Estimates, from a fitted model

# ML-estimated formation enthalpy [eV/atom]; ML-estimated Debye temperature [K]; ML-estimated bulk modulus B [GPa]; ML-estimated Young's modulus E [GPa]; ML-estimated average atomic volume [Å³]
CaBe6P4O17 -2.96, 690, 90, 136, 10.67
CeMg2 -0.12, 240, 38, 47.8, 28.0
GdZn3 -0.37, 270, 71, 95, 18.87
GeO (germanium(II) oxide) -1.41, 380, 40, 74, 15.04
NaPrO2 -2.94, 390, 80, 117, 15.32
K2LuAsSeO8 -2.07, 320, 51, 67, 15.41
K6Li3ErS4O18 -2.30, 370, 42, 52, 14.00
CeB3 -0.64, 560, 160, 262, 11.95
Tl3AgS2 -0.30, 120, 24, 24.8, 25.8
HCoO -0.92, 510, 110, 128, 7.89
Cs2TbKF6 -3.57, 230, 33, 41.2, 21.1
CeIn11 -0.21, 160, 49, 44.2, 26.0
Al1.9Zr0.1S3.026 -1.37, 460, 80, 107, 18.05
RuBr4 (ruthenium tetrabromide) -0.39, 130, 12, 18.1, 29.2
Cu2TiO4 -1.87, 450, 110, 139, 10.76
Fd-3m TiAg1.96Rb0.04 -0.02, 260, 110, 106, 17.28
Au4C3 0.63, 180, 80, 72, 15.93
CdW 0.29, 280, 150, 175, 18.09
CuP0.96As0.04O5.5H4 -1.46, 430, 44, 65, 9.26
Eu0.99Ca0.01O -3.16, 350, 110, 139, 16.97
Na2TiO3 -2.68, 470, 65, 89, 13.04
BiAsS3 -0.24, 200, 31, 41.2, 23.6
NdCd3 -0.36, 200, 58, 67, 24.1
Mg3CoNF6 -2.98, 550, 100, 134, 10.96
Zn6Ge3Bi2O15 -1.74, 340, 100, 93, 13.27
W3Zn 0.06, 380, 260, 343, 15.35
O3Lu -2.45, 360, 120, 141, 11.53
BiS0.25Se0.75I -0.36, 130, 23, 29.6, 31.5
Pnma Sr3Cl2O2 -3.10, 310, 57, 73, 21.4
MgSnO3 (magnesium metastannate) (R-3) -2.43, 560, 160, 223, 11.17
InH2 (indium dihydride) (Fd-3m) 0.24, 200, 17, 25.0, 15.80
CaH3 -0.47, 580, 43, 80, 10.44